Estimated by a model fitted to DFT

At the ML-HSE06 level, Be on Zn's site next to Fe on Zn's site in wurtzite ZnO (P63mc) (remark: shallow levels aren't counted) shows a (0/+) donor level below the conduction band of 0.71 eV.
According to ML-HSE06, Ca on Ga's site next to Sn on In's site in InGaZnO4 (P2/m) (an ordered alloy) (remark: shallow levels aren't counted) has a (0/+) donor level below the conduction band of 2.72 eV.
At the ML-HSE06 level, the (P<sub>O</sub>–Be<sub>Si</sub>) defect complex in alpha-quartz SiO<sub>2</sub> (remark: shallow levels aren't counted) shows a (-/0) acceptor level below the conduction band of 3.87 eV.
According to estimated HSE06, the (H<sub>i</sub>–Ga<sub>O</sub>) defect complex in α-quartz GeO<sub>2</sub> (P3<sub>1</sub>21) (remark: shallow levels aren't counted) has a (0/+) donor level below the conduction band of 2.96 eV.
According to surrogate HSE06, the (Ge<sub>C</sub>–Be<sub>C</sub>) defect complex in 4H-SiC (remark: shallow levels aren't counted) has a (+/2+) double donor level below the conduction band of 2.88 eV.
At the estimated HSE06 level, the (Sn<sub>Hf</sub>–Sc<sub>Hf</sub>) defect complex in ferroelectric orthorhombic HfO<sub>2</sub> (remark: shallow levels aren't counted) shows a (3-/-) transition level below the conduction band of 1.31 eV.
At the surrogate HSE06 level, the (Se<sub>O</sub>–Na<sub>Ga</sub>) defect complex in monoclinic Ga<sub>2</sub>O<sub>3</sub> (remark: shallow levels aren't counted) shows a (2+/4+) transition level below the conduction band of 2.78 eV.
According to ML-predicted HSE06, Hf on Si's site next to a vacancy of O in ZrSiO4 (I41/amd) (remark: shallow levels aren't counted) has a (2-/-) double acceptor level below the conduction band of 0.75 eV.
At the ML-predicted HSE06 level, the (Se<sub>Si</sub>–Sb<sub>Si</sub>) defect complex in diamond cubic Si (remark: shallow levels aren't counted) shows a (0/+) donor level below the conduction band of 0.12 eV.
According to ML-estimated HSE06, the (Se<sub>O</sub>–La<sub>Hf</sub>) defect complex in ordered Hf<sub>0.5</sub>Zr<sub>0.5</sub>O<sub>2</sub> (Pc) (an ordered alloy) (remark: shallow levels aren't counted) has a (-/+) transition level below the conduction band of 3.52 eV.
At the ML-HSE06 level, Fe on In's site next to Hf on In's site in bixbyite In2O3 (Ia-3) (remark: shallow levels aren't counted) shows a (+/2+) double donor level below the conduction band of 2.36 eV.
At the ML-estimated HSE06 level, the (Sn<sub>Zr</sub>–Ga<sub>Zr</sub>) defect complex in monoclinic ZrO<sub>2</sub> (P2<sub>1</sub>/c) (remark: shallow levels aren't counted) shows a (+/2+) double donor level below the conduction band of 4.9 eV.
At the ML-HSE06 level, Nb on W's site next to Nb on W's site in 2H-WSe2 (P63/mmc) (remark: shallow levels aren't counted) shows a (2-/-) double acceptor level below the conduction band of 1.06 eV.
At the ML-estimated HSE06 level, the (I<sub>O</sub>–B<sub>Si</sub>) defect complex in Si<sub>2</sub>N<sub>2</sub>O (Cmc2<sub>1</sub>) (remark: shallow levels aren't counted) shows a (2-/0) transition level below the conduction band of 0.85 eV.